Surrogate-model predictions

According to estimated DFT-HSE06, B on Hf's site next to C on O's site in monoclinic HfO2 in P21/c (remark: shallow levels aren't counted) has a (-3/+1) thermodynamic transition level above the valence band edge of 3.73 eV.